Properties predicted by machine learning for known or invented materials (not simulated directly)

formula  symmetry  theory  estimated onset above band gap [eV]
C17Ba16AtNO2  P21  ML-r²SCAN+rVV10 shifted to the HSE06 gap  0.152
KCaCeBr6  P21/c  ML-r²SCAN+U+rVV10 shifted to the HSE06 gap  1.441
HfOCl2  C2  ML-r²SCAN shifted to the HSE06 gap  0.175
BiBV2O8  P-3m1  ML-r²SCAN shifted to the HSE06 gap + spin-orbit coupling  0.142
Ba16NaLi7Te8N8  P-3m1  ML-r²SCAN shifted to the HSE06 gap  0.307
K9GdSi4S12  C2  ML-r²SCAN shifted to the HSE06 gap  0.093
InSiSe2  Cmce  ML-r²SCAN+rVV10 shifted to the HSE06 gap  0.290
Ca2SnPo3TeSe3  P-1  ML-r²SCAN+rVV10 shifted to the HSE06 gap  0.241